## ScCu on a BP(001) substrate
ML-r²SCAN results
areal energy density of the interface: -0.15 J/m²

## Y$_{2}$MgPd (space group P4/mmm)
ML-r²SCAN results
estimated band gap: 0.00 eV